| compound | space group | case | method | remark | result |
|---|---|---|---|---|---|
| amorphous Se80Mn20 oxide | - | - | ML-r2SCAN | a learned potential made the glass | static k value 10 |
| Ti3FeBaNa2RbSi4O18 | P1, triclinic | - | ML-r2SCAN+U | without LO-TO splitting | highest phonon wavenumber at q = 0 (without LO–TO splitting) 1073 cm^-1 |
| Ni3Ti/a-ZrO2, with 4.5 O/nm² at the interface | - | - | ML-r2SCAN | a learned potential made the glass | unrelaxed work of adhesion 3.8 J m-2 |
| AlGaRb2F6 | P1, triclinic | - | ML-r2SCAN+rVV10 | - | hole eff. mass 3 m0 |
| Fd-3m PrMg2(111) on Pcca BiGaO3(010) | - | - | ML-r2SCAN+rVV10 | this method failed a lab check | work of separation 2.8 J m-2 |
| Ir(111) on KCl(001) (rock salt structure) | - | - | ML-r2SCAN+rVV10 | this method failed a lab check | work of separation 0.5 J m-2 |
| Nb6C5N | P4/nmm | (001) surface | ML-r2SCAN | - | γ_surf 1.4 J m-2 |
| Be4CoB | R3m, rhombohedral | - | ML-HSE06 | - | predicted E_gap 0.1 eV |
| VCdCs3Se5 | C2/m, monoclinic | - | ML-r2SCAN and HSE06 | - | static ε_r 8 |
| film of rhombohedral RbSmO2(10-14) on tetragonal AgGaS2(101) | - | - | ML-r2SCAN+rVV10 with HSE06 band edges | 4f levels left out | E_v(film) - E_v(substrate) -0.4 eV |
| CdLa2BaTeSe4 | I4/mcm, tetragonal | - | ML-r2SCAN+rVV10 | - | predicted E_gap 1.2 eV |
| Pb3SnGe4Te8 | Cm | - | ML-r2SCAN+rVV10 | - | static ε_r 204 |
| lanthanum indium oxide | P63cm, hexagonal | Zr incorporated on the In sublattice (ZrIn) | ML-HSE06 | further charges may be stable | (0/-) charge transition level above the VBM 3.7 eV |
| rhombohedral MgTiO3(0001) covered by rhombohedral Bi3Se4(0001) | - | - | ML-r2SCAN+rVV10 with HSE06 band edges | this method failed a lab check | Schottky barrier to the conduction band 3.2 eV |
| Ga2V2N | R-3m, rhombohedral | neutral Ga vacancy (Vac_Ga), under gallium-rich conditions | ML-r2SCAN | - | energy of formation 1.4 eV |
| Sr5Sc2N | R-3m, rhombohedral | - | ML-r2SCAN | - | bulk modulus K 20 GPa |
| film of rhombohedral Bi2Te2Se(0001) on tetragonal BaMoO4(101) | - | - | ML-r2SCAN+rVV10 with HSE06 band edges | - | E_v(film) - E_v(substrate) 1.7 eV |
| a-As45Ge13Se42 | - | - | ML-r2SCAN+D3 | a learned potential made the glass | predicted band gap excluding tail states 1.5 eV |
| Sr3Re on amorphous HfO2 | - | - | ML-r2SCAN | a learned potential made the glass; this method failed a lab check | Φ_m,eff 3.2 eV |
| bilayer LuAsS4 | - | - | ML-r2SCAN+rVV10 | this method failed a lab check | work of separation 0.24 J m-2 |
| P42/mnm RuO2(100) on Pnma YScO3(001) | - | - | ML-r2SCAN+rVV10 with HSE06 band edges | this method failed a lab check | Schottky barrier to the conduction band 3.9 eV |
| InY3Te6 | Cmc21, orthorhombic | - | ML-r2SCAN | - | static ε_r 16 |
| AgIrNa2H6 | P-3m1, trigonal | - | ML-r2SCAN | - | G-modulus 13 GPa |
| MgB7 | Imma | Na on Mg's site | an ML model of the study of a defect (r2SCAN, against HSE06's band edges) | further charges may be stable | defect formation enthalpy at mid-gap E_F under the growth conditions most favourable to the defect 0.2 eV |
| NiHfTeO6 | P312 | - | ML-DD-r2SCANH with spin-orbit coupling | - | predicted E_gap 5.0 eV |
| TaRuSb | F-43m | N on Sb's site | ML-r2SCAN with HSE06 band edges | further charges may be stable | (0/-) charge transition level above the VBM 0.7 eV |
| junction between Al0.9375Ga0.0625As0.375Sb0.625 and In0.6875Al0.3125As0.875Sb0.125 on a (110) InP substrate | - | - | ML-HSE06 + spin-orbit coupling | this method failed a lab check | E_v(first layer) - E_v(second layer) 0.0 eV |
| ZnGd2O4(103) slab | I4/mmm, tetragonal | - | ML-r2SCAN+U+rVV10 | - | ionization potential 5.6 eV |
| ScInO3(11-20) slab | P63cm, hexagonal | - | ML-r2SCAN | - | γ_surf 1.0 J m-2 |
| InP/Zn0.3125Cd0.6875Se on GaAs0.1875P0.8125(001) | - | - | ML-HSE06 + spin-orbit coupling | this method failed a lab check | E_v(first layer) - E_v(second layer) 0.4 eV |
| AuNa2Sb | Cmcm, orthorhombic | Rh incorporated on the Sb sublattice (RhSb), at the chemical potential limit most favorable to the defect | ML-r2SCAN+rVV10 with HSE06 band edges | further charges may be stable | energy of defect formation with the Fermi level at the gap centre 1.7 eV |
| Hf7Sr2O16 | R-3, rhombohedral | Sr-on-Hf antisite (SrHf) | ML-r2SCAN with HSE06 band edges | further charges may be stable | (0/-) charge transition level above the VBM 0.9 eV |